Machine-learning estimates, not calculations

According to ML-estimated r²SCAN+rVV10, Pm-3m CuAu3(111) on I4/mmm TiAl3(112) has a work of interfacial separation of 3.1 J/m^2.
According to ML-estimated r²SCAN+rVV10, a Ti₃O(0001)/RuTe₂(111) stack (remark: this method failed a lab check: work of separation) has a work of interfacial separation of 3.5 J/m^2.
At the ML-estimated r²SCAN+rVV10 level, Al(001) deposited on FeB-type TiB(210) (remark: this method has passed no lab check, and failed one on pairs that react) shows a work of separation (WoS) of 3.3 J/m^2.
According to ML-estimated r²SCAN+rVV10, a PtIn₂(111)/CoGa₃(111) stack has a work of interfacial separation of 1.7 J/m^2.
At the ML-estimated r²SCAN+rVV10 level, a Zr₅Al₃C(101̄0)/ScPt₃(100) stack shows a work of interfacial separation of 5.1 J/m^2.
At the ML-estimated r²SCAN+rVV10 level, P63/mmc Ti2GaN(0001) on Immm LiC(101) (remark: this method failed a lab check: work of separation) shows a work of interfacial separation of 3.2 J/m^2.
At the ML-estimated r²SCAN+rVV10 level, an Au(110)/LaCuO₃(101̄4) stack shows a work of interfacial separation of 1.4 J/m^2.
At the ML-estimated r²SCAN+rVV10 level, a RbTmS₂(101̄4)/LaYO₃(001) stack shows a work of interfacial separation of 1 J/m^2.
At the ML-estimated r²SCAN+rVV10 level, a Nb(110)/NbAs₂(001) stack shows a work of interfacial separation of 4 J/m^2.
According to ML-estimated r²SCAN+rVV10, a Na(100)/CsN₃(112) stack (remark: this method failed a lab check: work of separation) has a work of interfacial separation of 0.4 J/m^2.
According to ML-estimated r²SCAN+rVV10, I41/amd MoB(001) on P63mc PbI2(0001) (remark: this method failed a lab check: work of separation) has a work of interfacial separation of 0.5 J/m^2.
According to ML-estimated r²SCAN+rVV10, a Nb(100)/Ti₄O₅(100) stack has a work of interfacial separation of 2.9 J/m^2.
According to ML-estimated r²SCAN+rVV10, In(101) deposited on rutile-type IrO₂(100) (remark: this method has passed no lab check, and failed one on pairs that react) has a work of separation (WoS) of 2.5 J/m^2.
At the ML-estimated r²SCAN+rVV10 level, Ir(111) on C-ended WC(0001) (tungsten carbide structure) (remark: this method has passed no lab check, and failed one on pairs that react) shows a work of separation (WoS) of 5.6 J/m^2.
At the ML-estimated r²SCAN+rVV10 level, a TaB₂(101̄1)/rhombohedral CuAlO₂(011̄2) stack (remark: this method failed a lab check: work of separation) shows a work of interfacial separation of 1 J/m^2.
At the ML-estimated r²SCAN+rVV10 level, a Cu(100)/CrB(010) stack shows a work of interfacial separation of 3.5 J/m^2.
At the ML-estimated r²SCAN+rVV10 level, CoAl(110) on LiYF4(112) (scheelite structure) (remark: this method failed a lab check: a work of adhesion's change between two substrates) shows a work of separation (WoS) of 0.5 J/m^2.
According to ML-estimated r²SCAN+rVV10, La(111) deposited on scheelite-type CaWO₄(001) (remark: this method failed a lab check: a work of adhesion's change between two substrates) has a work of separation (WoS) of 1.2 J/m^2.
According to ML-estimated r²SCAN+rVV10, an Os(0001)/GaAs(111)B stack (remark: this method failed a lab check: work of separation) has a work of interfacial separation of 2.7 J/m^2.
According to ML-estimated r²SCAN+rVV10, a ZrRh₃(100)/Ir₂Si(100) stack has a work of interfacial separation of 4.9 J/m^2.
At the ML-estimated r²SCAN+rVV10 level, CuPd(110) deposited on Ga₂O₃(112̄0) (corundum type) (remark: this method failed a lab check: a work of adhesion's change between two substrates) shows a work of separation (WoS) of 1.4 J/m^2.
At the ML-estimated r²SCAN+rVV10 level, a TbZn(100)/Ni₃C(112̄3) stack shows a work of interfacial separation of 4.3 J/m^2.
According to ML-estimated r²SCAN+rVV10, a GdNbO₄(010)/Bi₂O₂Te(101) stack has a work of interfacial separation of 0.4 J/m^2.
According to ML-estimated r²SCAN+rVV10, C2/m Ni3Sn4(20-1) on Pm-3m ScPt3(100) has a work of interfacial separation of 3.1 J/m^2.